Estimates, from a fitted model

For each compound: ML-estimated bandgap [eV]; ML-estimated highest phonon frequency [cm⁻¹]
NdKZnS$_3$ (neodymium potassium zinc sulfide) (space group Cmcm) = 3.13 327
Ni$_3$Se$_{25}$Ga$_3$Te$_2$Bi$_{13}$ = 0.50 227
Ag0.01Gd2S2.85Te0.15 = 2.34 333
Dy$_{2.97}$Ho$_{0.03}$CuGeS$_7$ = 2.43 421
CsAlTe2 = 2.76 355
NbS$_3$As$_5$ = 1.17 423
AsBrSe = 2.02 281
Al$_{0.2}$In$_{0.8}$N (aluminum indium nitride) (space group P6$_3$mc) = 1.62 701
Mg$_{0.5}$Mn$_{0.5}$GeN$_2$ = 2.80 797
Zn$_{0.95}$Ni$_{0.05}$Cl$_2$ (zinc nickel chloride) = 5.08 334
Cu$_2$Si$_{0.83}$Sn$_{0.17}$S$_3$ = 2.01 551
Fe$_{0.92}$Ni$_{0.08}$Te$_2$ (iron nickel telluride) = 0.18 268
Sr2Ni0.07Zn0.93TeO6 = 4.09 763
Tl0.1Li1.9PS3 = 3.39 596
Cs0.05K0.95AuO2 = 1.81 617
GeBiO2I = 1.95 662